Machine-learning estimates, not calculations

Im-3m V(110) on Pnma ZrGe(010) was studied in ML-predicted r2SCAN+rVV10, where its work of separation equals 3.81 J/m².
trigonal Sc₂C(0001) on a monoclinic Nb₂Se(001) substrate was studied in ML-predicted r2SCAN+rVV10, where its work of separation equals 2.09 J/m².